# Approximate values from a learned model (not calculations)

With ML-r2SCAN+rVV10, we obtain for the (001) surface of SmAsSe (space group P4/nmm) a work function of 5.34 eV. Calculations on melt-quenched amorphous Al15.3Zr14.1Ba9.8O60.9 with ML-r2SCAN+rVV10 (remark: a learned potential made the glass) yield a Young's modulus (Y) of 87 GPa. With ML-r2SCAN meta-GGA, we obtain for Pt16Ag3TaO40 (space group P1) a G-modulus of 71 GPa. With ML-r2SCAN meta-GGA, we obtain for dilute-limit Ge incorporation in bcc Nb a heat of solution with respect to the pure elemental solute of -1.02 eV. With ML-HSE06 hybrid DFT, we obtain for CaLa2F8 (space group Fmm2) a high-frequency dielectric constant of 2.39. Calculations on Ba hopping between interstitial positions in Ba3Rh2In2 (space group C222) (path: the easiest) with ML-r2SCAN on a learned potential's paths yield a diffusion energy barrier of 0.24 eV. Calculations on Sr8Pd3In4N5 (space group Immm) with ML-r2SCAN meta-GGA yield a G-modulus of 31.2 GPa. Calculations on NH4ReO4 (space group Fddd) with ML-r2SCAN+rVV10 yield a hole mass of 8.6 mₑ. Calculations on MgTiNi2Sb2 (space group I-42d) with ML-r2SCAN meta-GGA yield a hole mass of 0.65 mₑ. Calculations on HfYAs (space group Cm) with ML-r2SCAN meta-GGA yield a predicted bandgap energy of 0.00 eV. Calculations on Sc8CoPt2 (space group C2/m) with ML-r2SCAN meta-GGA yield a predicted bandgap energy of 0.00 eV. Calculations on the (100) surface of Ba2GeSi (space group Amm2) with ML-r2SCAN meta-GGA yield a surface formation energy of 0.46 J m⁻².